Machine-learning estimates, not calculations

With surrogate HSE06, we obtain for nitrogen at an interstitial site next to manganese at an interstitial site in monoclinic ZrO₂ (remark: shallow levels aren't counted) a transition level (4+/5+) above Ev of 1.18 eV.

Calculations on hafnium on the germanium site next to silver on the germanium site in hexagonal GeO₂ with ML-estimated HSE06 (remark: shallow levels aren't counted) yield an acceptor level (-/0) above Ev of 1.65 eV.

With ML-estimated HSE06, we obtain for niobium on the molybdenum site next to carbon on the molybdenum site in 2H-MoS₂ (P6₃/mmc, no. 194) (remark: shallow levels aren't counted) a double acceptor level (2-/-) above Ev of 0.83 eV.

Calculations on tellurium on the oxygen site next to indium on the hafnium site in m-HfO₂ with ML-estimated HSE06 (remark: shallow levels aren't counted) yield a double acceptor level (2-/-) above Ev of 5.68 eV.

Calculations on gallium on the carbon site next to chlorine on the carbon site in 4H-SiC with surrogate HSE06 (remark: shallow levels aren't counted) yield an acceptor level (-/0) below Ec of 0.24 eV.

With ML-estimated HSE06, we obtain for F on As's site next to a vacancy of As in zinc-blende GaAs (F-43m) (remark: shallow levels aren't counted) a donor level (0/+) above Ev of 0.88 eV.

With ML-estimated HSE06, we obtain for oxygen on the nitrogen site next to potassium on the silicon site in beta-Si₃N₄ a pairing energy for (K_Si–O_N)⁰ from K_Si⁻ + O_N⁺ (energy cost of separating the pair) of 2.73 eV.

With ML-predicted HSE06, we obtain for sulfur on the oxygen site next to iron on the tin site in tetragonal rutile SnO₂ a pairing energy for (Fe_Sn–S_O)²⁺ from Fe_Sn⁰ + S_O²⁺ (energy cost of separating the pair) of 0.79 eV.

With ML-estimated HSE06, we obtain for sodium at an interstitial site next to hydrogen at an interstitial site in beta-Ga₂O₃ (remark: shallow levels aren't counted) a transition level (0/2+) above Ev of 4.07 eV.

With surrogate HSE06, we obtain for a nitrogen-site vacancy next to tellurium on the nitrogen site in GaN a pairing energy for (Te_N–V_N)⁰ from Te_N⁺ + V_N⁻ (energy cost of separating the pair) of 1.75 eV.

With estimated HSE06, we obtain for zinc on the cerium site next to lithium on the cerium site in ceria (CeO₂) a pairing energy for neutral defects (energy cost of separating the pair) of 1.29 eV.

Calculations on In on Zn's site next to interstitial N in zinc-blende ZnSe (F-43m) with ML-predicted HSE06 yield a pairing energy for (In_Zn–Nᵢ)²⁺ from In_Zn⁺ + Nᵢ⁺ (energy cost of separating the pair) of -0.32 eV.

Calculations on zirconium on the hafnium site next to sodium on the hafnium site in HfSiO₄ (I4₁/amd, no. 141) with ML-HSE06 yield a pairing energy for (Na_Hf–Zr_Hf)⁴⁻ from Na_Hf³⁻ + Zr_Hf⁻ (energy cost of separating the pair) of -0.96 eV.

Calculations on lithium at an interstitial site next to chlorine at an interstitial site in Si with surrogate HSE06 yield a pairing energy for (Clᵢ–Liᵢ)²⁺ from Clᵢ⁺ + Liᵢ⁺ (energy cost of separating the pair) of -0.04 eV.

Calculations on zirconium on the silicon site next to tin on the silicon site in sinoite (Si₂N₂O) with surrogate HSE06 (remark: shallow levels aren't counted) yield a transition level (2-/0) above Ev of 4.7 eV.

With ML-HSE06, we obtain for manganese at an interstitial site next to manganese on the aluminum site in AlN (remark: shallow levels aren't counted) a donor level (0/+) above Ev of 2.61 eV.

Calculations on boron on the germanium site next to arsenic on the germanium site in zincblende SiGe (ordered arrangement of the alloy atoms) with estimated HSE06 yield a pairing energy for (As_Ge–B_Ge)⁰ from As_Ge⁺ + B_Ge⁻ (energy cost of separating the pair) of 0.24 eV.

Calculations on antimony on the strontium site next to iron on the strontium site in tetragonal SrTiO₃ (I4/mcm, no. 140) with ML-estimated HSE06 yield a pairing energy for (Fe_Sr–Sb_Sr)⁵⁺ from Fe_Sr⁺ + Sb_Sr³⁺ + h⁺ (energy cost of separating the pair) of -0.05 eV.

With ML-estimated r2SCAN, we obtain for vacancy-assisted diffusion of substitutional manganese on indium sites in In₂O₃ (Ia3̄, no. 206) (bixbyite, +1 charge state) a migration barrier of 2.89 eV.

With surrogate HSE06, we obtain for yttrium on the gallium site next to titanium on the zinc site in InGaZnO₄ (P2/m, no. 10) (ordered arrangement of the alloy atoms) a pairing energy for (Ti_Zn–Y_Ga)²⁺ from Ti_Zn²⁺ + Y_Ga⁰ (energy cost of separating the pair) of 0.13 eV.

Calculations on Cu migration by the interstitial mechanism in SiO2 (P3221) (α-quartz, charge +2) with estimated r2SCAN yield a migration barrier of 0.14 eV.

With estimated HSE06, we obtain for silicon on the aluminum site next to indium on the aluminum site in alpha-Al₂O₃ (R3̄c, no. 167) (remark: shallow levels aren't counted) a transition level (3-/-) above Ev of 7.62 eV.

Calculations on a gallium-vacancy complex in diamond (C) with ML-estimated HSE06 (remark: shallow levels aren't counted) yield a triple acceptor level (3-/2-) above Ev of 4.26 eV.

Calculations on nitrogen on the oxygen site next to lanthanum on the beryllium site in α-BeO with surrogate HSE06 yield a pairing energy for (La_Be–N_O)²⁺ from La_Be⁺ + N_O⁺ (energy cost of separating the pair) of 0.71 eV.